Estimates, from a fitted model

For each compound: ML-estimated Debye temperature Θ_D [K]; ML-estimated melting temperature T_m [K]
Ba2VAl: 140, 950
DyGa2Pd2C [I4/mmm]: 270, 1500
Ce3Cu3P7B: 350, 1500
HgFeMo: 280, 1300
Cd2Si: 270, 850
La1.41Y0.59O3: 380, 2500
LaGeV: 270, 1700
YbRu0.2Rh1.8: 240, 1700
Ni4LaP12: 540, 1400
YSi3Ge: 410, 1200
WO2.33F0.67: 310, 1400
In2Ag2PdSe3S3: 170, 970
Ni0.92Mn0.08SnPd: 260, 1200
ZrHoSi4: 480, 1800
TaGdSr2O6: 410, 2600
ZnSrAsF: 320, 1500
SrAg1.86Sn0.1P1.9: 250, 1300
CuNi2Se1.8O0.2: 250, 1100
V6LuN6: 660, 2400
orthorhombic BaAsPd [Pnma]: 210, 1400
cubic Ir0.9Y0.0336Sb0.8064Se [P2_13]: 300, 1800
LaGePt3: 230, 1700
Ru2Ni: 490, 1900
La3Sb5O: 210, 1500